Properties predicted by machine learning (not calculations):

Pt₂CaSb₂ [C2/m] by ML-DFT (r2SCAN) => plasma energy 4.3 eV
Ba3Sr3In6Sn4Sb2 [P63/mmc] by ML-DFT (r2SCAN) => plasma energy 1.2 eV
Zn₄Cd₂Rh₃ [C2/m] by ML-DFT (r2SCAN) => plasma energy 4.8 eV
Au₃RhIr₃Sn₇Sc₃ [P1] by ML-DFT (r2SCAN) => plasma energy 3.1 eV
Rb2NaZn9Au6 [Cmmm] by ML-DFT (r2SCAN) => r2SCAN plasma frequency 4.7 eV
LaPt3Sn [P4mm] by ML-DFT (r2SCAN) => plasma energy 4.3 eV
Cu₅Zr₂Ge [Pbam] by ML-DFT (r2SCAN) => plasma energy 3.5 eV
Au₁₀In₅Ho₆Ba [P4₃32] by ML-DFT (r2SCAN) => plasma energy 2.5 eV
CuTm₂Ge₂ [P4/mbm] by ML-DFT (r2SCAN) => plasma energy 3.4 eV
ScPd14Cu [P4/mmm] by ML-DFT (r2SCAN) => plasma energy 4.5 eV
Ga₄Ir₂Ni [C2/m] by ML-DFT (r2SCAN) => plasma energy 4.8 eV
SnTh₅Si₂ [I4/mcm] by ML-DFT (r2SCAN) => plasma energy 2.5 eV
GaMn₃Zr₂ [R3̄m] by ML-DFT (r2SCAN) => plasma energy 2.2 eV
Rh₅ZrY₄ [P4/mmm] by ML-DFT (r2SCAN) => plasma energy 4.1 eV
Al₃AgCa [I4mm] by ML-DFT (r2SCAN) => plasma energy 5.6 eV
Y6SnS4 [Cmcm] by ML-r2SCAN+rVV10 => plasma energy 2.4 eV
Ag₃Sc₂Y [P4/mmm] by ML-DFT (r2SCAN) => plasma energy 4.8 eV
PtGaErLi₄Ba [R3̄m] by ML-DFT (r2SCAN) => plasma energy 3.0 eV
Ga₅Sc₆Y₄Ge₅ [P6̄2m] by ML-DFT (r2SCAN) => plasma energy 2.1 eV
Ba3Al [Cmcm] by ML-DFT (r2SCAN) => plasma energy 1.5 eV
Al₄PdAg [P2/m] by ML-r2SCAN+rVV10 => plasma energy 6.2 eV
Ta₂BS₂ [R3̄m] by ML-DFT (r2SCAN) => plasma energy 4.1 eV
Zn₅Pd₂Sr₅ [C2/m] by ML-DFT (r2SCAN) => plasma energy 3.4 eV
Ti₂GePd [P6₃/mmc] by ML-DFT (r2SCAN) => plasma energy 3.2 eV
Ga₆Cu₄La [P6̄m2] by ML-DFT (r2SCAN) => plasma energy 5.0 eV
RhIr₂Cr₃ [P4/mmm] by ML-DFT (r2SCAN) => plasma energy 5.3 eV
NiCoMgLu₃ [P4/mmm] by ML-DFT (r2SCAN) => plasma energy 4.0 eV
SrLa₉MgGe₄Rh₃ [C2] by ML-DFT (r2SCAN) => plasma energy 1.4 eV
TeZrPd₄In₂ [P6̄m2] by ML-DFT (r2SCAN) => plasma energy 3.9 eV
Sr2CoTiO [P4/mmm] by ML-DFT (r2SCAN) => plasma energy 2.2 eV
Ag₄CaSr [F4̄3m] by ML-DFT (r2SCAN) => plasma energy 4.9 eV
Mn₂Mg₃Er₁₀Ge₁₀ [Pm] by ML-DFT (r2SCAN) => plasma energy 1.3 eV